Estimates for ideal, clean interfaces

monoclinic Pt<sub>3</sub>Si(110) on orthorhombic Cr<sub>3</sub>C<sub>2</sub>(001) by estimated r2SCAN+rVV10 -> ideal work of separation 4.24 J/m²